Estimates, from a fitted model

For each compound: ML-estimated ε_0; ML-estimated bandgap [eV]; ML-estimated linear thermal expansion coefficient [10⁻⁶/K]
Ni$_{2.84}$Ti$_{0.16}$O$_4$ is 11.2 1.82 10.6
HoReTaO6 is 25.0 1.33 5.8
GdSr$_4$B$_3$O$_{10}$ is 10.7 5.82 9.5
Al$_{0.2}$In$_{0.8}$N is 11.4 1.63 4.7
iodine dioxide fluoride is 8.7 4.05 30.4
NiMnYb$_2$O$_6$ is 19.2 1.58 10.2
Cr$_2$BeS$_4$ is 10.1 1.53 9.2
Ga$_8$InAs$_2$P$_7$ is 11.7 2.12 5.6